Machine-learning estimates, not calculations

According to ML-predicted HSE06, Nb on C's site next to interstitial H in 4H-SiC in P63mc (remark: shallow levels aren't counted) has a transition level above valence band (0/-1) of 3.1 eV.

According to ML-HSE06, the nearest-neighbour configuration of a single Na atom replacing Al and a single C atom replacing O in α-Al2O3 has a reaction energy gain for C_O(-1) + Na_Al(-2) → C_O–Na_Al(-3) of -1.23 eV.

At the ML-predicted HSE06 level, the 1NN complex of substitutional W on the Hf site with Se on the O sublattice in HfO2 in Pca21 (remark: shallow levels aren't counted) shows an energy of the -1/-2 transition above the valence band top of 4.97 eV.

According to ML-estimated HSE06, Ag on Zr's site next to Ge on Hf's site in Hf0.5Zr0.5O2 in hafnia's polar orthorhombic form, with Hf and Zr in alternate (001) planes (remark: shallow levels aren't counted) has a -1/-2 charge-state transition energy above the VBM of 1.66 eV.

At the surrogate HSE06 level, In on the Ga site next to a Ni interstitial in wurtzite GaN (remark: shallow levels aren't counted) shows a +2/+1 thermodynamic level below the CBM of 2.39 eV.

At the ML-predicted HSE06 level, a Cd atom occupying a Zr site beside C on the O site in monoclinic ZrO2 shows an energy lowering upon pairing, C_O(0) + Cd_Zr(-2) → C_O–Cd_Zr(-2) of 0.66 eV.